{"compound": "Cs2LiScF6", "space_group": "Fm-3m", "method": "ML-DFT (r2SCAN)", "formation energy [eV/atom]": -3.58}
{"compound": "In0.75Al0.25As/In0.25Al0.625Ga0.125As0.3125Sb0.6875 on InAs0.875P0.125(110)", "method": "ML-HSE06 + spin-orbit coupling", "remark": "this method failed a lab check", "Ev(In0.75Al0.25As) - Ev(In0.25Al0.625Ga0.125As0.3125Sb0.6875) [eV]": -0.36}
{"compound": "BaCd2O3", "space_group": "P-3m1", "system": "V_O", "method": "ML-r2SCAN with HSE06 band edges", "remark": "further charges may be stable", "(+1/0) level relative to the valence band maximum [eV]": 2.08}
{"compound": "amorphous Al54Si36Zn10 oxide", "method": "ML-DFT (r2SCAN)", "remark": "a learned potential made the glass", "ε(0)": 6.89}
{"compound": "magnesium hexafluorozirconate", "space_group": "Cmme", "method": "ML-DFT (r2SCAN)", "electron effective mass m* [m₀]": 10.0}
{"compound": "NaRhH3 (1 0 0)", "space_group": "Cmmm", "method": "ML-r2SCAN+rVV10", "surface energy σ [J/m2]": 0.63}
{"compound": "HgAl2Te3Se", "space_group": "P2_12_12_1", "method": "ML-G0W0 with spin-orbit coupling", "estimated bandgap [eV]": 2.03}
{"compound": "Cr2AlC/CdZnTe2 (001)", "method": "ML-DFT (r2SCAN)", "specific interfacial energy [J/m2]": 1.25}